Surrogate-model predictions

With surrogate HSE06, we obtain for the $\mathrm{Na_{i}}$–$\mathrm{Si_{i}}$ pair in c-elemental silicon (remark: shallow levels aren't counted) a transition level below conduction band (0/-1) of 0.21 eV. With surrogate HSE06, we obtain for a fluorine atom occupying an oxygen lattice site paired with vanadium in an interstitial position in hafnium(IV) silicate (HfSiO$_{4}$) [I4$_{1}$/amd] a binding energy (positive if they attract) (between neutral defects) of 2.01 eV. With ML-HSE06, we obtain for the $\mathrm{S_{Si}}$–$\mathrm{Li_{i}}$ pair in zinc-blende SiGe (atomically ordered alloy) a binding energy (positive if they attract) (S_Si(0) + Li_i(+1) + e⁻ → S_Si–Li_i(0)) of 0.58 eV. With estimated HSE06, we obtain for carbon interstitial migration in zinc-blende gallium monoarsenide (2- charge state) a migration barrier of 1.09 eV. Calculations on the $\mathrm{Cl_{As}}$–$\mathrm{Be_{i}}$ pair in CuAu-I ordered InGaAs$_{2}$ [P-4m2] (atomically ordered alloy) with ML-predicted HSE06 yield a binding energy (positive if they attract) (Fermi level at mid-gap) of -0.18 eV. Calculations on the $\mathrm{Ti_{Ga}}$–$\mathrm{Ni_{i}}$ pair in beta-gallium sesquioxide with estimated HSE06 (remark: shallow levels aren't counted) yield a transition level above valence band (+2/+1) of 2.74 eV. With ML-HSE06, we obtain for the $\mathrm{In_{B}}$–$\mathrm{Mg_{B}}$ pair in h-boron nitride a binding energy (positive if they attract) (In_B(0) + Mg_B(+1) → In_B–Mg_B(+1)) of 1.29 eV. Calculations on the $\mathrm{N_{i}}$–$\mathrm{Ni_{i}}$ pair in monoclinic hafnium(IV) oxide [P2$_{1}$/c] with surrogate HSE06 yield a binding energy (positive if they attract) (Fermi level at the conduction band's bottom) of 0.22 eV. Calculations on diffusion of the $\mathrm{Mo_{Si}}$-$\mathrm{V_{Si}}$ complex in orthorhombic nickel monosilicide with ML-estimated r2SCAN yield a migration barrier of 1.73 eV. Calculations on the $\mathrm{Ag_{Ge}}$–$\mathrm{Li_{i}}$ pair in diamond-cubic germanium with estimated HSE06 yield a binding energy (positive if they attract) (between neutral defects) of 1.15 eV. With estimated HSE06, we obtain for Ti on Hf's site next to interstitial N in HfZrO4 [Pc] (an ordered alloy) (remark: shallow levels aren't counted) a transition level above valence band (+4/+3) of 0.58 eV. Calculations on the $\mathrm{Nb_{In}}$–$\mathrm{Ta_{In}}$ pair in cubic indium monophosphide [F-43m] with ML-estimated HSE06 yield a binding energy (positive if they attract) (between neutral defects) of 0.27 eV.